Surrogate-model predictions

Formula	Symmetry	Case	Method	Result
4H-silicon carbide	-	F–C defect pair (F_C–C_i)	ML-estimated HSE06	complex binding energy (> 0 is attractive) for Fermi level at the conduction band minimum 4.42 eV
alpha-aluminium oxide	R-3c	Ge–Nb defect pair (GeAl–NbAl)	estimated HSE06	complex binding energy (> 0 is attractive) for Ge_Al⁻¹ + Nb_Al⁻¹ ⇌ (Ge_Al-Nb_Al)⁻² 0.5 eV